Predictions of a model fitted to DFT for possibly hypothetical materials:

According to ML-r2SCAN on a learned potential's paths, interstitial Ir (Ir_{i}) diffusion in IrSi2Y [Immm] (path: the easiest) has a migration energy barrier of 1.19 eV.
According to ML-r2SCAN+rVV10 with HSE06 band edges, Hf substituting for La (Hf_{La}) in AuGeLa3Se7 [P63] (in the growth that favours it most) (remark: further charges may be stable) has a formation energy with the Fermi level at midgap of 1.26 eV.
According to ML-r2SCAN+rVV10, the (11-23) surface of Ba3YSb3 [R-3] has a γ_surf of 0.58 J m-2.
At the ML-r2SCAN with HSE06 band edges level, Ti2Ga3/In2AsP (110) (remark: this method failed a lab check) shows an electron Schottky barrier of -0.14 eV.
At the ML-r2SCAN+rVV10 with HSE06 band edges level, monolayer MoSSe (Se side down) contacted by TaN (110) (remark: this method failed a lab check) shows an electron Schottky barrier of 0.61 eV.
At the ML-DFT (r2SCAN) level, the (011) surface of W3B2 [Fddd] shows a workfunction of 4.54 eV.
According to ML-r2SCAN+rVV10, a (010) slab of FrMn2TaTe4 [Ama2] has a valence band maximum below the vacuum level of 4.00 eV.
According to ML-HSE06 + SOC, Si0.125Ge0.875/Si0.78125Ge0.125Sn0.09375 on Si(001) (remark: this method failed a lab check) has a band offset VBM(Si0.125Ge0.875) − VBM(Si0.78125Ge0.125Sn0.09375) of 0.41 eV.
According to ML-r2SCAN with HSE06's shift, amorphous As12Se62Te26 (remark: a learned potential made the glass; this method failed a lab check) has an estimated Tauc band gap of 0.98 eV.
According to ML-DFT (r2SCAN), Ag2BaO12Sr2Ti3 [P1] has a r2SCAN-BTE orientationally averaged lattice thermal conductivity at 300 K in the isotopically pure limit of 2.87 W/m-K.
At the ML-DFT (r2SCAN) level, Ag2CdSiS4 [I-42m] shows a static dielectric constant κ of 8.9.
According to ML-hybrid DFT (HSE06), Ba4BiCaO12 [Fm-3m] has an estimated band gap Eg of 0.00 eV.
At the ML-r2SCAN+rVV10 level, BL ZrTe (remark: this method failed a lab check) shows a work of adhesion of 0.493 J m-2.
At the ML-r2SCAN+rVV10 level, AlGaGeN4Zn [Pc] shows a modulus of rigidity (G) of 113 GPa.
According to ML-DFT (r2SCAN), crystalline Mo3Lu/a-Al2O3 (remark: a learned potential made the glass) has an ideal work of separation with unrelaxed surfaces of 3.35 J m-2.
At the ML-HSE06 + SOC level, In0.875Al0.125P/Cd0.8125Mg0.1875Se on InP(001) (remark: this method failed a lab check) shows a band offset VBM(In0.875Al0.125P) − VBM(Cd0.8125Mg0.1875Se) of 0.40 eV.
According to ML-HSEsol, ordered Hg0.5Mg0.5Te [I41/a] has an ion-clamped dielectric constant of 6.52.
At the ML-DFT (r2SCAN) level, Ge5Pr2Ru3 [Ibam] shows a plasma energy of 1.42 eV.
According to ML-r2SCAN+rVV10, Re (0001) on top of B-ended Ta2B (001) (remark: this method failed a lab check) has an interfacial work of separation of 5.44 J m-2.
According to ML-hybrid DFT (HSE06), ZnFe3(CO3)4 [R3] has an ion-clamped dielectric constant of 3.13.
According to ML-DFT (r2SCAN), NiB on Si(111) has a γ_int of 0.35 J m-2.
At the ML-r2SCAN+rVV10 level, cubic MgSe2 (100) deposited on orthorhombic SrHfO3 (101), lattice match 2 (remark: this method failed a lab check) shows an interfacial work of separation of 0.94 J m-2.
According to ML-r2SCAN+rVV10, the (123) surface of Ba3TeS2 [Immm] (from the bulk band edges) has a valence band maximum below the vacuum level of 4.42 eV.
According to ML-DFT (r2SCAN), GaPTe [P21/c] has an effective mass of electrons of 0.44 m₀.
According to ML-r2SCAN with HSE06's shift, amorphous S74Y19Ca7 oxynitride with 50% N (remark: a learned potential made the glass; this method failed a lab check) has an estimated Tauc band gap of 4.23 eV.
At the ML-r2SCAN+rVV10 level, ZnSnSe3 [C2221] shows an enthalpy of formation of -0.55 eV per atom.
At the ML-DFT (r2SCAN) level, Y55W33Si12 glass (remark: a learned potential made the glass; the modulus is about 15% above a fully relaxed glass's) shows a modulus of elasticity of 67 GPa.
At the ML-r2SCAN+rVV10 level, N28Si72 glass (density 2.540 g/cm³) (remark: a learned potential made the glass) shows a modulus of elasticity of 150 GPa.
At the ML-DFT (r2SCAN) level, Zr6AlGa2Co4Au [Cm] shows an enthalpy of formation of -0.45 eV per atom.
At the ML-r2SCAN+rVV10 with HSE06 band edges level, Zr (0001) on top of diamond-type C (111) shows an electron Schottky barrier of 3.98 eV.
At the ML-DFT (PBEsol) level, BMnNbNi6Ti [P1] shows a modulus of rigidity (G) of 74 GPa.
According to ML-HSE06 + SOC, the Ga0.8125Al0.1875Sb/In0.25Al0.1875Ga0.5625As0.25Sb0.75 heterojunction, strained to InP (001) (remark: this method failed a lab check) has a band offset CBM(In0.25Al0.1875Ga0.5625As0.25Sb0.75) − CBM(Al0.1875Ga0.8125Sb) of -0.19 eV.